Sn6Nb5S16 in Cm, (110) surface; ML-r2SCAN+rVV10; workfunction: 4.81 eV
H₂Zr₃ in C2/m, (311) surface plane; ML-r²SCAN; workfunction: 3.74 eV
MoZn₅ in C2/m, (311̄) surface plane; ML-r²SCAN; workfunction: 4.42 eV
IIrSe in P4₂/mmc, (221) surface plane; ML-r²SCAN; workfunction: 5.18 eV
Nb4AsN2 in I4/mmm, (001) surface; ML-GGA-PBEsol; workfunction: 3.61 eV
Ru₁₁V₄ in P4₂/mnm, (310) surface plane; ML-r²SCAN; workfunction: 4.53 eV
CN₇Sc₈Ti₆Zr₂ in P3̄m1, (202̄1) surface plane; ML-r²SCAN; workfunction: 3.28 eV
CaRh₃V₂ in P4/mmm, (001) surface plane; ML-r²SCAN; workfunction: 2.15 eV
S₂Se₂Sm₃ in C2/m, (201) surface plane; ML-r²SCAN; workfunction: 3.60 eV
Sr10Bi2As3 in P63/mmc, (20-21) surface; ML-r2SCAN+rVV10; workfunction: 2.70 eV
C₂DyW in Fd3̄m, (100) surface plane; ML-r²SCAN; workfunction: 3.29 eV
MoNbSi₄ in P4/mmm, (110) surface plane; ML-r²SCAN; workfunction: 4.01 eV
AuFTe in P4/nmm, (101) surface plane; ML-r²SCAN; workfunction: 5.53 eV
Cu₄Fe₂Zr₇ in Pm, (001) surface plane; ML-r²SCAN; workfunction: 3.62 eV
AuBa₂Ga₃ in Fmmm, (103) surface plane; ML-r²SCAN; workfunction: 2.97 eV
AlP₃ in I4/mmm, (112) surface plane; ML-GGA-PBEsol; workfunction: 4.84 eV